monoclinic HfS<sub>3</sub> (001) on top of rhombohedral Bi (01-12) / ML-r2SCAN+rVV10 (remark: this method failed a lab check) / work of separation 0.33 J/m²
orthorhombic Au<sub>2</sub>PdMg<sub>5</sub> (Pbam) / ML-r2SCAN / plasma frequency 6.39 eV
Hf<sub>2</sub>Au on top of diamond (111) / ML-r2SCAN / interface energy 2.44 J/m²
cubic ZrO<sub>2</sub> (111) on top of trigonal ZrS<sub>2</sub> (0001) / ML-r2SCAN+rVV10 (remark: this method failed a lab check) / work of separation 0.39 J/m²
YSe on top of InAs (001) / ML-r2SCAN with HSE06 band edges (remark: this method failed a lab check) / electron barrier -0.46 eV
orthorhombic MgTi<sub>2</sub>O<sub>5</sub> (001) on top of trigonal Pd<sub>3</sub>P<sub>2</sub>S<sub>8</sub> (0001) / ML-r2SCAN+rVV10 (remark: this method failed a lab check) / work of separation 0.17 J/m²
TiS<sub>2</sub> contact to ML PdSe<sub>2</sub> / ML-r2SCAN+rVV10 with HSE06 band edges (remark: this method failed a lab check) / electron barrier 1.77 eV
stack with a mixed oxide of europium (50%) and strontium (50%) between amorphous SiO<sub>2</sub> and amorphous HfO<sub>2</sub> / ML-r2SCAN (remark: a learned potential made the glass; this method failed a lab check; the HfO2 is largely crystalline) / threshold shift -0.844 V
tetragonal Pb<sub>5</sub>La<sub>8</sub>Ge (I-4) / ML-r2SCAN / plasma frequency 0.76 eV
SnSb(AsO4)3 (R3c) / ML-r2SCAN / formation energy -1.43 eV per atom
HfSiO<sub>4</sub>/NbSi interface, with 2 interfacial O atoms per nm² / ML-r2SCAN (remark: a learned potential made the glass; this method failed a lab check) / effective work function 4.62 eV
amorphous C66Y34 oxide / ML-r2SCAN+rVV10 (remark: a learned potential made the glass) / density 3.95 g/cm³
rhombohedral Ti<sub>3</sub>Ca<sub>4</sub>GeN<sub>8</sub> (R-3m) / ML-r2SCAN (remark: without LO-TO splitting) / highest zone-center phonon 663 cm⁻¹
Al (Fm-3m), dilute Ta solute / ML-r2SCAN / heat of solution from its element -0.74 eV
Ni on top of AlN (10-10) / ML-r2SCAN with HSE06 band edges (remark: this method failed a lab check) / electron barrier 3.13 eV
HfSnS4 (Pmmm) / ML-DD-r2SCANH with spin-orbit coupling / predicted band gap 1.18 eV
triclinic Y<sub>2</sub>NiS<sub>2</sub>O<sub>14</sub>Te<sub>2</sub> (P-1), neutral V<sub>Ni</sub> center, Ni-rich growth conditions / ML-r2SCAN / formation energy 5.03 eV
La2O3 (Ia-3), Zr on La's site / ML-r2SCAN with HSE06 band edges (remark: further charges may be stable) / transition level above valence band (+1/0) 4.49 eV
stack with a mixed oxide of aluminum (75%) and molybdenum (25%) between amorphous SiO<sub>2</sub> and amorphous HfO<sub>2</sub> / ML-r2SCAN (remark: a learned potential made the glass; this method failed a lab check; the HfO2 is largely crystalline) / threshold shift 0.130 V
bilayer Pd<sub>2</sub>TlSe<sub>3</sub> / ML-r2SCAN+rVV10 (remark: this method failed a lab check) / work of separation 0.526 J/m²
cubic Ta<sub>3</sub>Al<sub>2</sub>C (100)/antifluorite Li<sub>2</sub>O (111) Schottky contact, coincidence cell 2 / ML-r2SCAN+rVV10 with HSE06 band edges (remark: this method failed a lab check) / electron barrier 2.60 eV
orthorhombic Y<sub>3</sub>Si<sub>2</sub>Te (Immm) / ML-r2SCAN / plasma frequency 3.24 eV
Bi(0001) on HfSi2(111) (C49 structure) / ML-r2SCAN+rVV10 (remark: this method failed a lab check) / work of separation 0.70 J/m²
CuSbO4·H2O (P-1) / ML-r2SCAN / predicted band gap 1.08 eV